Machine-learning estimates, not calculations

{"compound": "cubic Pb (111) on cubic HfIr₃ (111)", "method": "ML-predicted r²SCAN+rVV10", "work per unit area to separate the interface into two free surfaces [J m⁻²]": 2.58}
{"compound": "P63mc GaN(10-10) on Pnma BaBr2(100)", "method": "ML-predicted r²SCAN+rVV10", "work per unit area to separate the interface into two free surfaces [J m⁻²]": 0.66}